Cs10AuBiCu4Nb4Te20 [P-1] by ML-r2SCAN → E_coh 3.3 eV/atom
TiCu4As2P2 [P-3m1] by ML-r²SCAN+rVV10 → E_coh 4.2 eV/atom